1L SnS contacted by TaC(100); ML-r2SCAN+rVV10 with HSE06 band edges (remark: this method failed a lab check); electron injection barrier 0.54 eV
CuAuAl2S4 in I-42m, Mg on Cu's site, in the growth that favours it most; ML-r2SCAN with HSE06 band edges (remark: further charges may be stable); defect formation enthalpy with the Fermi energy at midgap 0.82 eV
BaPtP₂O₇ in Pnma, V_Ba; ML-DFT-HSE06 (remark: further charges may be stable); (+1/0) CTL above the VBM 0.01 eV
Sm₂O₂Se(011̄1) on top of hexagonal MoTe₂(0001); ML-r2SCAN+rVV10 with HSE06 band edges (remark: 4f levels left out); hole barrier from Sm₂O₂Se into MoTe₂ -0.10 eV
V₂C/CdS(0001) Schottky contact; ML-r2SCAN with HSE06 band edges (remark: this method failed a lab check); electron injection barrier -0.19 eV
HfNiPt₂ in P3̄m1, (101̄0) surface plane; ML-DFT-r2SCAN; surface energy σ 2.06 J/m2
Ta₆Nb₆Ni₃Se₅N₁₂ in R3m; ML-r2SCAN+rVV10; estimated Eg 0.00 eV
interface between Au(111) and AlF₃(011̄2); ML-r2SCAN+rVV10 with HSE06 band edges; electron injection barrier 2.30 eV
Sb₅Ni₅O₁₄ in P1, (010) surface plane; ML-DFT-PBEsol; surface energy σ 0.54 J/m2
Ba4MgSnNb2O12 in R-3m; ML-DFT-HSE06; high-frequency dielectric constant 4.21
CsYSe₂ in P6₃/mmc, (101̄0) surface plane; ML-r2SCAN+rVV10; ionization potential (IP) 4.31 eV
Li₂Fe₃O₅ in Cmcm; ML-r2SCAN+U; conduction-band effective mass 7.7 m₀
LaInO₃ (lanthanum indium oxide) in Imma; ML-DFT-r2SCAN; estimated Eg 3.17 eV
interface between TiN(001) and Sn-terminated CaSnO₃(010); ML-r2SCAN+rVV10 (remark: this method failed a lab check); work of separation 2.46 J/m2
Rh₂Zr₂O₇ in P2/c; ML-DFT-r2SCAN; conduction-band effective mass 1.58 m₀
MgPdSeS₂ in Amm2; ML-r2SCAN and r2SCAN+rVV10; static dielectric constant κ 16.6
amorphous Y35P22Sn29Te14; ML-r2SCAN+rVV10 (remark: a learned potential made the glass); mass per unit volume 5.46 g/cc
Sb₈Te₁₄P₂IrPb₂ in P3̄m1; ML-DFT-r2SCAN (remark: without LO-TO splitting); highest phonon wavenumber at q = 0 (without LO–TO splitting) 292 cm-1
ScTi2Fe3 in P4/mmm, (110) surface; ML-r2SCAN+rVV10; surface energy σ 2.25 J/m2
Rb₄Ba₄PrNb₅O₂₀ in P312; ML-DFT-r2SCAN; static dielectric constant κ 30.9
ThAuZn₂ in Cmcm, (170) surface plane; an ML model of the study of adsorption in HSE06+D4 (starting from r2SCAN's structures); HSE06-D4 adsorption energy of HCOO -3.35 eV
ScTcPd in Imma, (011) surface plane; ML-DFT-r2SCAN; work function φ 3.15 eV
HfV2O7 in Pa-3, N on O's site; ML-DFT-HSE06 (remark: further charges may be stable); (+1/0) CTL above the VBM 1.41 eV
Y₃AgSeF₈ in P1; ML-DFT-r2SCAN (remark: without LO-TO splitting); highest phonon wavenumber at q = 0 (without LO–TO splitting) 460 cm-1
BaTi0.75Ge0.25O3/BaSnO3 on BiScO3(001); an ML model of a dielectric-dependent hybrid with spin–orbit coupling (remark: this method failed a lab check); electron barrier from BaTi₀.₇₅Ge₀.₂₅O₃ into BaSnO₃ -0.52 eV
amorphous SiO2/HfO2 with an oxide layer of 75% U and 25% Sn; ML-DFT-r2SCAN (remark: a learned potential made the glass; this method failed a lab check; the HfO2 is largely crystalline); ΔVth -0.193 V
Ga₂TiO₅ in Pnnm, (110) surface plane; an ML model of the study of adsorption in HSE06+D4 (starting from r2SCAN's structures); HSE06-D4 adsorption energy of OH 2.05 eV
MoB on SiGe(110); ML-DFT-r2SCAN; interfacial energy 1.54 J/m2
Bi₂O₃-Nb₂O₅-ZnO glass (molar ratio 59.4:29.2:11.3); ML-r2SCAN+rVV10 (remark: a learned potential made the glass); mass per unit volume 7.24 g/cc
Mo₃Ga/GaN(0001) Schottky contact; ML-DFT-r2SCAN; interfacial energy 2.00 J/m2
amorphous B70Al30 oxynitride with 50% N; ML-DFT-r2SCAN (remark: a learned potential made the glass); total dielectric constant (electronic + ionic) 6.12
P₂O₅-Al₂O₃-HfO₂ glass (molar ratio 33.6:30.3:36.1); ML-r2SCAN+rVV10 (remark: a learned potential made the glass); Young's modulus E 84 GPa